Estimates, from a fitted model

# ML-estimated band gap [eV]; ML-estimated Young's modulus [GPa]; ML-estimated mean atomic volume [Å³]; ML-estimated bulk modulus [GPa]; ML-estimated thermal conductivity κ [W/(m K)]
gallium indium niobium sulfide Ga0.96In0.04Nb4S8, 0.12 110 19.2 93 2.10
Ga3ZnAl2LaS10, 3.4 66 22 51 1.03
yttrium chromium bromide Y0.5Cr0.5Br3, 2.1 24.1 30 15.1 0.98
BaAgAuGeS3.84Se0.16, 2.0 42.2 24 41.1 0.479
zinc cadmium telluride Zn0.01Cd0.99Te, 1.5 38.2 33 41.4 4.07
yttrium holmium oxide Y3HoO6, 5.5 176 14.9 147 7.5
YTlSe6P2, 1.9 31.7 26 26.5 0.85
Li2P3O7, 6.0 54 12.0 33.9 3.26
rubidium molybdenum gold bromide Rb2MoAu2Br9, 1.8 14.7 33 11.7 0.383
barium lutetium indium sulfide Ba2LuInS5, 2.9 67 26 52 1.03
orthorhombic Zr5As4O20 (space group No. 19), 5.2 166 13.0 127 6.5
iron indium nitride Fe0.9In0.1N, 0.40 176 10.5 168 16.1
Ba3Er2As4Se16, 1.6 37.6 28 28.6 0.64
ZnCu3O2Cl4, 2.2 40.5 17.9 32.9 1.98
cesium indium nitride Cs3InN2, 1.3 23.9 30 21.9 1.13
potassium yttrium iodide K3Y2I9, 3.6 16.4 43 11.9 0.56
Dy2Ti2Sn3S11, 0.8 68 21 50 0.81
strontium cobalt tungsten sulfide Sr2CoWS6, 1.0 72 21 65 1.09
barium ytterbium telluride BaYb2Te4, 1.3 47.7 35 40.3 0.86
PrKGeS4, 3.2 36.7 26 26.1 1.16
ScInTb2O6, 4.5 192 13.2 164 3.40
tin lead bromide Sn0.04Pb0.96Br2, 3.6 19.2 31 23.1 0.440
RbS8Ta3, 1.3 41.8 24 28.2 1.82
Ba2As0.3Sb1.7S5, 1.9 42.0 28 31.3 0.67